Rough figures, taken from calculations and perturbed at random.

For the segregation energy per point defect for a Σ9(221) copper grain boundary with carbon in interstice 1 and oxygen substituted at the spacious site, the approximate r2SCAN value is -1.1 eV.
For a Sc atom occupying a Si lattice site complexed with a F interstitial defect in 4H-silicon carbide, the E_bind (Sc_{Si}′ + F_{i}• ⇌ (Sc_{Si}-F_{i})×, > 0 is attractive) at the approximate HSE06 level of theory is 1.6 eV.
As for migration of the Ga_{W}–V_{W} pair in bcc tungsten (Im-3m, #229), the highest transition state energy for dopant hopping with approximate r2SCAN comes out at about 0.0 eV.
Based on approximate HSE06, the E_bind (neutral pair from neutral constituents, > 0 is attractive) for an In atom occupying a Hf lattice site complexed with a S atom occupying an O lattice site in monoclinic hafnium oxide (remark: a level of In_Hf–S_O may be missing) is estimated at about 1.9 eV.
For ZnSeTe (Te content 81.25%)/CdSSe (Se content 18.75%) on InP(001), the valence band offset (first layer relative to the second layer) at the approximate HSE06+SOC level of theory is about 1.25 eV.
